Rough figures, taken from calculations and perturbed at random.

The table lists the approximate DFT-r2SCAN solute-vacancy binding energy (positive if they attract) for vacancy-mediated vanadium diffusion on the aluminum sublattice in Al as 0.04 eV.
When the silicon–vacancy complex (Si(In)–V(In)) in cubic In2O3 (remark: the host may rearrange around Si_In–v_In(+3); the host may rearrange around Si_In–v_In(+2)) is treated with approximate PBE0, the transition level above valence band (+3/+2) is 0.7 eV.
System: Zn migration by the vacancy mechanism in GaSb (F-43m, zinc-blende, on Ga's site, paired with a vacancy of Ga, charge -4) (remark: The guest and the vacancy have formal charges of one sign, so they may repel, and be kept together only by the definition); functional: approximate DFT-HSE06; top of the highest hop in which the guest moves: 0.70 eV.
For the lanthanum–yttrium complex (La(Al)–Y(Al)) in sapphire (Al2O3), the binding energy (positive if they attract) (between neutral defects) expected from approximate DFT-HSE06 is about 0.51 eV.
For reference, the approximate DFT-HSE06 binding energy (positive if they attract) (As_B(+1) + As_B(+2) → As_B–As_B(+3)) for the arsenic–arsenic complex (As(B)–As(B)) in cubic BAs (F-43m) is -0.88 eV.
We report the approximate DFT-HSE06 metastable transition level below conduction band (+2/+1) for interstitial H next to interstitial H in HfO2 (Pca21) as 0.61 eV.
Method: approximate DFT-HSE06; property: binding energy (positive if they attract) (Fermi level at the host's own trapped hole's level); structure: the carbon–nitrogen complex (C(O)–N(O)) in bixbyite In2O3 (remark: C_O–N_O(+5) may not be converged; C_O(+6) may not be converged; N_O(+5) may not be converged); value: about -2.80 eV.
Estimated shift of the band offsets (Al0.25Ga0.75N less GaN) for Sc incorporated on Al or Ga sites at the Al0.25Ga0.75N/GaN(0001) heterojunction interface (areal density 2.85 × 10¹⁴ cm⁻²) (approximate DFT-HSE06): 0.0 eV.
Going by approximate DFT-r2SCAN, the activation energy of diffusion for migration of the Si(Au)–V(Au) pair in Au should be 0.04 eV.
Estimated transition level below conduction band (+2/0) for the germanium–germanium complex (Ge(Ga)–Ge(Ga)) in beta-Ga2O3 (remark: at or just beyond a band edge in HSE06) (approximate DFT-HSE06): about -0.04 eV.
The value we adopt for the approximate DFT-HSE06 binding energy (positive if they attract) (between neutral defects) of the aluminum–nitrogen complex (Al(Si)–N(O)) in zircon (ZrSiO4) is about 1.34 eV.
For the hafnium–nitrogen complex (Hf(Y)–N(O)) in cubic Y2O3 (Ia-3) (remark: Hf_Y–N_O(+5) may not be converged), the binding energy (positive if they attract) (Hf_Y(+1) + N_O(+4) → Hf_Y–N_O(+5)) at the approximate DFT-HSE06 level of theory is -0.79 eV.
If approximate r2SCAN+rVV10 with HSE06 band edges is used for a vertical MoTeS/HgI2 heterostructure of monolayers (remark: this method failed a lab check: barrier for holes), the resulting hole barrier from the lower sheet into the upper is -0.30 eV.
Evaluating the hole barrier from the first layer into the second for Si0.03125Ge0.96875/Si0.25Ge0.75 on Si0.25Ge0.75(001) with approximate HSE06 + SOC gives 0.28 eV.
Method: approximate DFT-r2SCAN; property: shift of the band offsets (In0.25Ga0.75As less GaAs); structure: Fe incorporated on Ga or In sites at the In0.25Ga0.75As/GaAs(001) heterojunction interface (areal density 1.56 × 10¹⁴ cm⁻²); value: about 0.04 eV.
With exchange and correlation described by approximate r2SCAN+rVV10 with HSE06 band edges, the hole barrier from the lower sheet into the upper for a vertical MoSeTe/Mo0.5W0.5Te2 heterostructure of monolayers (remark: this method failed a lab check: barrier for holes) is -0.04 eV.
Based on approximate r2SCAN (VASP, relaxed, force limit: 0.01, spin orbit: False), the shift of the electron barrier for a-Ti0.33Si0.67/Si interface model 4 with Sn_Si in plane 5 (site 4, 4 Si in the first shell) is estimated at about 0.10 eV.
For the gallium–nitrogen complex (Ga(In)–N(O)) in bixbyite In2O3 (Ia-3) (remark: the host may rearrange around Ga_In–N_O(+4)), the binding energy (positive if they attract) (Ga_In(0) + N_O(+4) → Ga_In–N_O(+4)) at the approximate DFT-r2SCAN level of theory is 0.10 eV.
